Ag2BaGeS4 (001) (I-42m)/CdSnP2 (100) (I-42d) junction by ML-r2SCAN+rVV10 (remark: this method failed a lab check) => work per unit area to separate the interface into two free surfaces 0.66 J/m²
In0.6875Ga0.3125As/Ge on In0.3125Ga0.6875As(110) by ML-HSE06 + SOC (remark: this method failed a lab check) => E_c(second layer) - E_c(first layer) 0.12 eV